| Compound | Symmetry | Method | Widest phonon gap [cm-1] |
|---|---|---|---|
| O₅SeSn | P1̄ | ML-r²SCAN | 186 |
| BaRuIn4 | Pmma | ML-r²SCAN | 14 |
| Bi₂CaO₄ | C2/m | ML-r2SCAN+rVV10 | 0 |
| CaCuGe₂O₆ | P2₁/c | ML-r²SCAN | 82 |
| ZnGa4Al4S | R3m | ML-r²SCAN | 22 |
| Al₃CdMg₂P₃Se₃ | P1̄ | ML-r²SCAN | 21 |
| YIn2AlO6 | C2/c | ML-r2SCAN+rVV10 | 14 |
| C₁₈H₆F₁₈N₂ | P1̄ | ML-r2SCAN+rVV10 | 1272 |
| KAgNiF6 | F-43m | ML-r2SCAN+U | 63 |
| AgGeLiMgTe₄ | I4̄ | ML-r2SCAN+rVV10 | 64 |
| Sr2CdO2F2 | I4/mmm | ML-r²SCAN | 0 |
| SbTaO4 | C2 | ML-r²SCAN | 34 |